Machine-learning estimates, not calculations

Formula	Space group	System	Functional	Result
Cu2O	Pn-3m	diffusing Ca interstitials carrying total charge +2, cuprite	ML-r2SCAN	energy barrier for diffusion (excluding formation) 0.3 eV
monoclinic ZrO2	-	one Na atom in an interstitial position paired with interstitial O at nearest-neighbour distance	ML-predicted HSE06	binding energy (positive if they attract) (between neutral defects) 2.73 eV